# ML estimates for known or invented materials

formula & space group & theory & remark & result \\
\hline
Ba₀.₅Ca₀.₅Hf₀.₂₅Sn₀.₇₅O₃–Ca₀.₅Pb₀.₅SnO₃ heterointerface, strained to CaZrO₃ (001) & - & an ML model of a dielectric-dependent hybrid with spin–orbit coupling & this method failed a lab check & conduction band step from Ba₀.₅Ca₀.₅Hf₀.₂₅Sn₀.₇₅O₃ to Ca₀.₅Pb₀.₅SnO₃ -0.50 eV \\
La₃Sb₄TiVZr₃ & Pm, no. 6 & ML-DFT (r2SCAN) & - & compression modulus 79 GPa \\
Ni(111)/single-layer h-BN & - & ML-r2SCAN+rVV10 with HSE06 band edges & this method failed a lab check & n-SBH 2.07 eV \\
Al₉BaRu₂ & P6/mmm, no. 191 & ML-DFT (r2SCAN) & - & Drude plasma energy ħΩ_p 3.55 eV \\